- Pt₇Hf₆SnS₂₈ in R3̄: ML-HSE06+D3 formation enthalpy -0.97 eV per atom
- SrCu2Sn2 in P4/nmm: ML-r2SCAN meta-GGA modulus of rigidity (G) 28.4 GPa